Properties predicted by machine learning for real and hypothetical materials (not first-principles results)

When a (100)-oriented surface of Pd2CaGe2 (space group I4/mmm, no. 139) is calculated with ML-r²SCAN, the work function is 4.0 eV.
When Fm-3m KH(110) on Pm-3m BaSnO3(110), fit 2 is calculated with ML-r2SCAN+rVV10 with HSE06 band edges, the valence offset (film less substrate) is 1.2 eV.
We ran an ML model of the study of adsorption in HSE06 (starting from r2SCAN's structures) on a (001)-oriented surface of orthorhombic strontium hafnium oxide (space group Pnma, no. 62) and found that its adsorption energy of F by HSE06 is 0.4 eV.
When the (001) surface of Pr4GeO8 (space group C2/m) (from the bulk band edges) is calculated with ML-r²SCAN (remark: 4f levels left out), the ionization energy is 5.7 eV.
When amorphous N96Sr4 oxide is calculated with ML-r²SCAN (remark: a learned potential made the glass), the static dielectric constant is 7.3.
When N substituting for Se in ZnCdSe2 (space group Cm, no. 8) is calculated with ML-HSE (remark: further charges may be stable), the transition level above valence band (0/-1) is 0.1 eV.
When Si0.62Mg0.34Ta0.04O1.222N0.305 glass is calculated with ML-HSE (remark: a learned potential made the glass), the estimated gap with tail states is 4.5 eV.
We ran ML-r2SCAN+rVV10 on Hg3Sn2Rb2Te4As6 (space group Cm, no. 8) and found that its estimated band gap is 0.5 eV.
We ran ML-HSE on a (001)-oriented surface of WNiYNaO6 (space group P21, no. 4) (from the bulk band edges) and found that its ionization energy is 5.9 eV.
We ran ML-r²SCAN on GaPd6Zr (space group P4/mmm, no. 123) and found that its estimated band gap is 0.0 eV.
When the (010) surface of BaCa4Rh2 (space group Ima2) is calculated with an ML model of the study of adsorption in HSE06 (starting from r2SCAN's structures), the adsorption energy of H by HSE06 is -0.8 eV.
When a Ti3O(10-10)/NdCd(110) stack is calculated with ML-r2SCAN+rVV10 (remark: this method failed a lab check), the work of separation is 2.5 J/m².
We ran ML-r²SCAN on Ni2In3/cadmium selenide (000-1) and found that its interface energy is 0.6 J/m².
We ran ML-r²SCAN on GaZnCa2 (space group P21/m, no. 11) and found that its shear modulus is 21 GPa.
We ran ML-r2SCAN with HSE06 band edges on Co3B on Ge(001) (remark: this method failed a lab check) and found that its electron barrier is 0.6 eV.
When MgNiTiS3O12 (space group R3c, no. 161) is calculated with ML-r2SCAN+U, the estimated band gap is 2.1 eV.
We ran ML-r2SCAN+rVV10 on the single-layer tin disulfide/platinum(111) interface and found that its unrelaxed work of separation is 1.7 J/m².
We ran ML-r²SCAN on MgCaO2 (space group I-42d) (remark: without LO-TO splitting) and found that its highest zone-center phonon is 573 cm⁻¹.
When a (110)-oriented surface of Co4Fe8Tb (space group I4/mmm, no. 139) is calculated with ML-RPBE, the adsorption energy of CO by RPBE is -1.6 eV.
We ran ML-r²SCAN on a (013)-oriented surface of zinc antimonate (ZnSb2O6) (space group Pm, no. 6) and found that its surface energy is 1.4 J/m².
We ran ML-r2SCAN+rVV10 on (HfO2)0.481(K2O)0.169(Ta2O5)0.13(ZrO2)0.221 glass (remark: a learned potential made the glass) and found that its Young's modulus is 86 GPa.
We ran ML-r2SCAN+rVV10 with HSE06 band edges on monolayer GeS on Al(100) (remark: this method failed a lab check) and found that its electron barrier is 0.9 eV.
When AlLiSeS (space group Cc, no. 9) is calculated with ML-r²SCAN, the mean linear thermal expansion at 300 K is 10 ppm/K.
When Sn15PbS32 (space group R-3m, no. 166) is calculated with ML-r2SCANh, the formation energy is -0.5 eV per atom.
We ran ML-r2SCAN with HSE06's shift on (Nb2O5)0.46(TeO2)0.54 glass (remark: a learned potential made the glass; this method failed a lab check) and found that its estimated Tauc gap is 3.8 eV.
We ran ML-r2SCAN+rVV10 with HSE06 band edges on the strontium pyrotantalate (010)/silver gallium sulfide (101) interface and found that its valence offset (film less substrate) is -1.9 eV.
When Sb2PbTeO6 (space group C2/m) is calculated with ML-HSE, the static dielectric constant is 24.
When Sc4As2S3 (space group P-1, no. 2) (at T = 300 K) is calculated with ML-r2SCAN+rVV10, the isotopically pure lattice thermal conductivity is 8 W/(m K).
We ran ML-r²SCAN on SrPd2Cu3 (space group P63/m) and found that its estimated band gap is 0.0 eV.
When CuZn(110) on Zr-ended ZrB2(0001) (aluminium diboride structure) is calculated with ML-r2SCAN+rVV10 (remark: this method failed a lab check), the work of separation is 3.9 J/m².
When Ga3InSr2 (space group Fmmm, no. 69) is calculated with ML-r²SCAN, the shear modulus is 34 GPa.
We ran ML-r2SCAN+rVV10 on (Al2O3)0.326(ZrO2)0.319(Ta2O5)0.123(SiO2)0.232 glass (remark: a learned potential made the glass) and found that its density is 4.6 g/cm³.